About these data: all values are estimated by a machine-learned model of the named method and are neither calculated nor measured. Some random noise has been added.

Modelling the NiAl(110)/Ni2Si(210) (Co2Si structure) boundary decorated with 2.4 chlorine atoms per square nanometre (remark: not checked against measurements) with estimated DFT-r2SCAN, one finds that the work of separation after relaxation is about 0.8 J m⁻².
Within the estimated r²SCAN+rVV10 approximation, the relaxed work of adhesion for Pd(111) in contact with La2O3(0001) (A-type sesquioxide structure) across an interface containing a sheet density of 3.7e14 magnesium atoms per cm² (remark: this method failed a lab check: a work of adhesion's change between two substrates) takes the value 1.48 J m⁻².
Modelling HfC(001) (rock salt structure) coated with Cd(0001), with aluminum at an areal density of 2.8 nm^-2 at the boundary (remark: not checked against measurements) with estimated DFT-r2SCAN, one finds that the relaxed adhesion energy (work per area to split the interface, minimized over which surface keeps the impurity) is 1.5 J m⁻².
Property: work of separation; system: the Pd(001)/ZrO2(101) (tetragonal zirconia structure) stack with 8.8e14 atoms/cm² of carbon between the layers (remark: not checked against measurements); estimated DFT-r2SCAN value: 0.3 J m⁻².
According to estimated r²SCAN+rVV10, the relaxed separation work (lower of the values for leaving the impurity on the film or on the substrate) for Sn(100) in contact with B-ended ScB2(11-21) (aluminium diboride structure) across an interface containing oxygen at 0.75 monolayer coverage (remark: this method has passed no lab check, and failed one on pairs that react) equals 0.8 J m⁻².
With estimated r²SCAN+rVV10, the work of separation for Nb(110) deposited over an amount of sulfur equivalent to 0.58 ML on S-ended Ti2SC(0001) (211 MAX structure) (remark: this method has passed no lab check, and failed one on pairs that react) is about 0.37 J m⁻².
With estimated r²SCAN+rVV10, the work of separation (relaxed separated slabs minus the joined interface, per unit area, with the impurity on its preferred side) for the interface between Bi(0001) and W-ended WC(0001) (tungsten carbide structure) containing an amount of nitrogen equivalent to 0.86 ML (remark: this method has passed no lab check, and failed one on pairs that react) is 0.7 J m⁻².
For NiAl(110) deposited over 0.90 ML of silicon on MoSi2(001) (molybdenum disilicide structure) (remark: this method has passed no lab check, and failed one on pairs that react), the relaxed film-substrate work of separation at the estimated r²SCAN+rVV10 level of theory is about 2.32 J m⁻².
